Estimates from a network trained on simulations for known or invented materials (not first-principles results):

Calculations on the (10-10) surface of Cd4In12As3PS16 [P31c] with ML-DFT (r2SCAN) yield an E_surf of 0.52 J/m2.
With ML-DFT (r2SCAN), we obtain for the (110) orthorhombic ThGe₂ surface [Cmmm] an E_surf of 1.04 J/m2.